# Neural-network predictions for known or invented materials (not first-principles results)

We ran ML-r2SCAN on the (11-20) surface of Ti7Ru6Os3Sb4 (R3m) and found that its surface formation energy is 2.19 J/m2.
When Nb$_{2}$CoCu$_{3}$ (21-31) (R-3m) is calculated with ML-r2SCAN, the surface formation energy is 2.30 J/m2.
We ran ML-r2SCAN on LaZnSe$_{2}$ (011) (P2$_{1}$/c) and found that its surface formation energy is 0.44 J/m2.
When Zr$_{3}$InFe$_{12}$Sb$_{5}$ (010) (Cmmm) is calculated with ML-r²SCAN+rVV10, the surface formation energy is 1.07 J/m2.
When ordered SnTe$_{0.8}$S$_{0.2}$ (110) (I4/m) is calculated with ML-r²SCAN+rVV10, the surface formation energy is 0.31 J/m2.
When the (10-10) surface of PrNiCd (P-62m) is calculated with ML-r2SCAN, the surface formation energy is 1.11 J/m2.
We ran ML-r2SCAN on the (112) surface of Sr2Mg2Si2Ni3Ge2 (I4/mmm) and found that its surface formation energy is 0.97 J/m2.
When Ti$_{3}$Fe$_{3}$Si$_{4}$ (010) (Amm2) is calculated with ML-r2SCAN, the surface formation energy is 2.17 J/m2.
When K$_{2}$Cd$_{2}$O$_{3}$ (201) (C2/m) is calculated with ML-r2SCAN, the surface formation energy is 0.49 J/m2.
We ran ML-r2SCAN on Ca$_{2}$ZnSi$_{3}$ (113) (Fmmm) and found that its surface formation energy is 0.84 J/m2.
We ran ML-r2SCAN on Y$_{5}$Zn$_{4}$Al (101) (P4/mmm) and found that its surface formation energy is 1.33 J/m2.
We ran ML-r2SCAN on Li$_{2}$SrGeO$_{4}$ (100) (I-42m) and found that its surface formation energy is 1.11 J/m2.
We ran ML-r2SCAN on the (20-21) surface of La2TiZn6 (P6/mmm) and found that its surface formation energy is 1.14 J/m2.
We ran ML-r²SCAN+rVV10 on Cs$_{3}$Y$_{2}$Br$_{9}$ (01-12) (R-3c) and found that its surface formation energy is 0.19 J/m2.
When Pd$_{14}$InAs (100) (P4/mmm) is calculated with ML-r2SCAN, the surface formation energy is 1.55 J/m2.
We ran ML-r2SCAN on LiSnHgI$_{5}$ (001) (P2$_{1}$) and found that its surface formation energy is 0.05 J/m2.
When Ba$_{5}$PdAu$_{2}$O (10-2) (P2$_{1}$/c) is calculated with ML-r²SCAN+rVV10, the surface formation energy is 0.52 J/m2.
When AgAlS$_{2}$ (110) (I-42d) is calculated with ML-r2SCAN, the surface formation energy is 0.58 J/m2.
When the (201) surface of TlIn7Bi8Te8 (C2/m) is calculated with ML-r²SCAN+rVV10, the surface formation energy is 0.39 J/m2.
When YAu$_{5}$Ti$_{3}$MoO$_{18}$ (10-1) (P1) is calculated with ML-r2SCAN, the surface formation energy is 0.79 J/m2.
When the (0001) surface of Pt2SbAg7F24 (R3m) is calculated with ML-r²SCAN+rVV10, the surface formation energy is 0.31 J/m2.
When the (101) surface of MnAgGe (Pnma) is calculated with ML-r2SCAN, the surface formation energy is 0.88 J/m2.
When PrZnH (001) (Cmcm) is calculated with ML-r2SCAN, the surface formation energy is 1.05 J/m2.
We ran ML-r2SCAN on CsSbS$_{2}$ (001) (C2/c) and found that its surface formation energy is 0.15 J/m2.
We ran ML-r2SCAN on Fe$_{3}$Pd$_{8}$ (100) (C2/m) and found that its surface formation energy is 1.83 J/m2.
When Cs$_{2}$AcNdSe$_{4}$ (111) (P2/m) is calculated with ML-r²SCAN+rVV10, the surface formation energy is 0.43 J/m2.
We ran ML-r2SCAN on WOI$_{2}$Br$_{2}$ (110) (C2/m) and found that its surface formation energy is 0.04 J/m2.
When Zn$_{27}$TeSe$_{26}$ (110) (F-43m) is calculated with ML-r2SCAN, the surface formation energy is 0.39 J/m2.
We ran ML-r2SCAN on MgCrB$_{4}$ (1110) (I-4m2) and found that its surface formation energy is 2.36 J/m2.
We ran ML-r²SCAN+rVV10 on CaY$_{2}$C$_{4}$ (112) (C2/m) and found that its surface formation energy is 1.03 J/m2.
When Ca$_{3}$Fe$_{2}$Ir$_{2}$O$_{12}$ (1-10) (P1) is calculated with ML-r2SCAN, the surface formation energy is 1.17 J/m2.
When BiTe$_{2}$ (31-1) (C2/m) is calculated with ML-r²SCAN+rVV10, the surface formation energy is 0.34 J/m2.